Neural-network predictions for real and hypothetical materials

[ML-r2SCAN+rVV10 with HSE06 band edges] P3121 BeF2(01-11) on P3121 Te(10-10): barrier height for holes going from BeF2 to Te = -7.01 eV